Rough figures, taken from calculations and perturbed at random.

The table lists the approximate r2SCAN+rVV10 work per unit area to separate the interface into two free surfaces for AlB2-type YSi2(11-20) on a Ga(001) substrate as 1.6 J/m2.
Next is In(101) on Ga2O3(11−20) (corundum structure) (remark: this method failed a lab check: a work of adhesion's change between two substrates), where approximate r2SCAN+rVV10 puts the reversible work per unit area to separate the interface into two free surfaces at about 1.32 J/m2.
Approximate r2SCAN+rVV10 | the Na(110)–graphite-structured C(0001) interface (remark: this method failed its lab check) | reversible work per unit area to separate the interface into two free surfaces | 0.51 J/m2
In approximate r2SCAN+rVV10, the work per unit area to separate the interface into two free surfaces associated with F-43m ZnTe(110) on P63/mmc Al5C3N(0001) is about 0.0 J/m2.
We consider Pt2B(0001) on a Mg2Si(111) substrate (remark: this method failed a lab check: work of separation), for which the approximate r2SCAN+rVV10 work per unit area to separate the interface into two free surfaces is 2.13 J/m2.
System: the Au(001)–Hf-terminated SrHfO3(010) interface (remark: this method failed a lab check: a work of adhesion's change between two substrates); functional: approximate r2SCAN+rVV10; reversible work per unit area to separate the interface into two free surfaces: 1.28 J/m2.
At the approximate r2SCAN+rVV10 level, the work per unit area to separate the interface into two free surfaces for Cu3Sn(100) on a TaSi2(0001) substrate is 2.99 J/m2.
For reference, the approximate r2SCAN+rVV10 work per unit area to separate the interface into two free surfaces for Sr3Sn2O7(100) on an AgCl(100) substrate is about 0.90 J/m2.
Our approximate r2SCAN+rVV10 estimate of the reversible work per unit area to separate the interface into two free surfaces for the Ag(001)–Pd-terminated PdCoO2(0001) interface is about 3.1 J/m2.
Going by approximate r2SCAN+rVV10, the work per unit area to separate the interface into two free surfaces for Fd-3m YRh2(100) on Fd-3m Bi2Ru2O7(100) should be about 4.16 J/m2.
Approximate r2SCAN+rVV10 work per unit area to separate the interface into two free surfaces for hexagonal BN(0001) on a BaHCl(001) substrate: 0.03 J/m2.
Note on AgAlS2(101) on a CrN(100) substrate: work per unit area to separate the interface into two free surfaces with approximate r2SCAN+rVV10 is about 1.24 J/m2.
The entry for the W(110)–polar orthorhombic hafnia-structured ZrO2(100) interface (remark: this method failed a lab check: a work of adhesion's change between two substrates) records the approximate r2SCAN+rVV10 reversible work per unit area to separate the interface into two free surfaces as about 2.35 J/m2.
